Learned estimates of DFT results (not first-principles results):

compound	space group	case	theory	ionization energy [eV]
WTa₂HfTl₂O₁₁(101̄) surface	C2/c, #15	-	ML-r²SCAN	6.37
Ta₃GdO₉(101) surface	Pnma, #62	-	ML-r²SCAN	6.70
cadmium titanium oxide (CdTiO₃)	R3̄, #148	(101̄4) surface	ML-r2SCAN+D4	6.94
NiVSr₃O₉(0001) surface	P6₃mc, #186	-	ML-r²SCAN	5.33
YGeO₂N(112) surface	C2/c, #15	-	ML-r²SCAN	6.07
CaBr₂·2H₂O(100) surface	Pbcn, #60	-	ML-r2SCAN+rVV10	7.04
GaCa₃N₃(32̄1̄2) surface	R3̄, #148	-	ML-r²SCAN	3.13
Mg2SbN3	Cmc21	(310) surface	ML-r2SCAN+rVV10	4.96